A fitted model's guesses for materials that may not exist:

TiTa4N3 [R-3m]
functional: ML-r2SCAN meta-GGA
ΔE_f: -1.16 eV atom⁻¹